Estimates, from a fitted model

Columns: ML-estimated Youngs modulus [GPa]; ML-estimated melting point [kelvins]
Pr2Ti2MnTe2O12 | 123, 1482
Ba3Li3Ni4N4 | 82, 1305
Mn0.04Cr0.96CoNi | 239, 1495
AlCrPt | 167, 1747
V2Al20.15Sn0.05 | 122, 1111
iron monocarbide (FeC) | 299, 1736
CrHg | 88, 1184
Mn2GaB2 (No. 65) | 226, 1544
Mn1.95Ni0.05C | 247, 1634
K5NbS5 | 22.4, 1084
Fe4InSb12 | 131, 1048
Ti2In4SnC4 | 134, 1311
Zr3Si0.56Ge0.44C2 | 285, 2688
Be5Co4Mn | 257, 1579
ScSi3 | 170, 1342
Rb3ZnO2 | 29.0, 865
Ta0.1V0.9C | 464, 2933
B11Mo8 | 521, 2673
Tm2NiGe2 | 143, 1737
NbBi | 124, 1509
Cr3B2 | 464, 2201
Sm0.9Si2Mg2.1 | 119, 1569
CeSn0.43Ge1.57 | 102, 1528
Ba0.6Sr0.4ZrO3 | 226, 2750
Mn0.1Pt0.9 | 209, 1844
Nb0.21Mn2.79 | 199, 1582
Ti0.55Ta0.44Hf0.0008V0.0092C | 516, 3387
Gd2SrLu2O7 (No. 139) | 180, 2460
Hf0.54Zr0.46Pt2 | 213, 2253
TlGdS2 | 63, 1572
Al6P (No. 166) | 106, 987
Fe2MoSi4 | 319, 1765